Q: What does ML-r2SCAN with HSE06 band edges give for TiOs on GaN(000-1) (remark: this method failed a lab check)?
A: The electron barrier height is 1.14 eV.

Task: estimate the ML-r2SCAN+rVV10 result for TlH₃C₄IBr₂ (R3m).
Answer: conduction-band effective mass 1.03 m0

Task: estimate the ML-RPBE result for the (100) surface of MnTc7O16 (P2/m).
Answer: HCOO adsorption energy (RPBE) -1.03 eV

Task: estimate the ML-r2SCAN on a learned potential's paths result for F vacancy hopping in CdF₂ (Fm3̄m) (ion charge: -1, path: the easiest).
Answer: migration energy 0.37 eV

Task: estimate the ML-r²SCAN result for MgMn5AlSi3 (P4/m).
Answer: G 72 GPa

Task: estimate the ML-r2SCAN+rVV10 with HSE06 band edges result for the H interstitial in Ca₂BiF (P2₁/c) (remark: further charges may be stable).
Answer: (−1/0) level relative to the valence band maximum 0.46 eV

Task: estimate the ML-r²SCAN result for MgMnPdAu (F4̄3m).
Answer: compression modulus 116 GPa

Q: What does ML-r²SCAN give for HfZrV₃Zn₁₇W₅ (P1)?
A: The bare plasma frequency ωpl is 2.26 eV.

Task: estimate the ML-r2SCANh result for Li₃Hf₂Zr₄O₉ (P6₃/mcm).
Answer: static dielectric constant ε0 19.3

Task: estimate the ML-r2SCAN+rVV10 with HSE06 band edges result for the hexagonal CdS(112̄0)/rhombohedral RbDyS₂(0001) heterojunction (remark: 4f levels left out).
Answer: VBM of the film relative to the substrate -2.29 eV

Q: What does ML-r²SCAN give for Ru₃RhGa₄ (Pmmm)?
A: The heat of formation is -0.46 eV atom⁻¹.

Q: What does ML-r2SCAN+rVV10 give for Sn₃Te (Pmm2)?
A: The heat of formation is -0.08 eV atom⁻¹.

Task: estimate the ML-r2SCAN, quasi-harmonic to first order result for AgNb3O8 (P21/m).
Answer: αV/3 at 300 K (r2SCAN) 7.3 ×10⁻⁶ K⁻¹

Task: estimate the ML-r²SCAN result for RuSb on InGaAs₂(110).
Answer: interface energy per unit area 0.62 J m-2

Task: estimate the ML-r²SCAN result for Ca₂AuGe₂ (C2/m).
Answer: compression modulus 62 GPa

Q: What does ML-r²SCAN give for a dilute Co dopant in Mg (P6₃/mmc)?
A: The solution energy relative to the elemental solute is 0.84 eV.